Machine-learning estimates for real and hypothetical materials (not first-principles results)

We ran ML-r2SCAN meta-GGA on Ba0.79La0.21O1.1 glass (remark: a learned potential made the glass) and found that its static k value is 18.7.
When silicon-carbon-hydrogen glass (18 at.% Si, 47 at.% C and 35 at.% H, density 1.795 g/cm³) is calculated with ML-r2SCAN meta-GGA (remark: a learned potential made the glass), the static k value is 6.16.
We ran ML-r2SCAN meta-GGA on Zn0.67Sn0.23Ge0.1O1.33 glass (remark: a learned potential made the glass) and found that its static k value is 13.4.
When Si0.8Zr0.14W0.06O2.06 glass is calculated with ML-r2SCAN meta-GGA (remark: a learned potential made the glass), the static k value is 5.10.
We ran ML-r2SCAN meta-GGA on amorphous As47B34Lu19 oxide (remark: a learned potential made the glass) and found that its static k value is 7.7.
When silicon-carbon-nitrogen-hydrogen glass (32 at.% Si, 22 at.% C, 39 at.% N and 7 at.% H, density 2.905 g/cm³) is calculated with ML-r2SCAN meta-GGA (remark: a learned potential made the glass), the static k value is 9.1.
When amorphous Zn48In41Sn11 oxide is calculated with ML-r2SCAN meta-GGA (remark: a learned potential made the glass), the static k value is 14.9.
We ran ML-r2SCAN meta-GGA on S0.94As0.06 glass (remark: a learned potential made the glass) and found that its static k value is 4.89.
We ran ML-r2SCAN meta-GGA on W0.46H0.38Ge0.16 glass (density 2.333 g/cm³) (remark: a learned potential made the glass) and found that its static k value is 16.4.
We ran ML-r2SCAN meta-GGA on Hf0.45N0.34Nb0.21 glass (density 2.855 g/cm³) (remark: a learned potential made the glass) and found that its static k value is 17.6.
When Nb0.78W0.08In0.08Sn0.06O2.43 glass is calculated with ML-r2SCAN meta-GGA (remark: a learned potential made the glass), the static k value is 20.1.
We ran ML-r2SCAN meta-GGA on Si0.39Mo0.35N0.14H0.12 glass (density 2.528 g/cm³) (remark: a learned potential made the glass) and found that its static k value is 16.1.
We ran ML-r2SCAN meta-GGA on Ta0.91Zr0.09O2.45 glass (remark: a learned potential made the glass) and found that its static k value is 19.6.
When Se0.83Si0.12Ge0.05 glass is calculated with ML-r2SCAN meta-GGA (remark: a learned potential made the glass), the static k value is 7.07.
We ran ML-r2SCAN meta-GGA on Ga0.38Te0.22As0.21Se0.19 glass (remark: a learned potential made the glass) and found that its static k value is 14.8.
We ran ML-r2SCAN meta-GGA on aluminum boron oxynitride glass (B/(Al+B) = 0.44, N/(N+O) = 0.23) (remark: a learned potential made the glass) and found that its static k value is 7.02.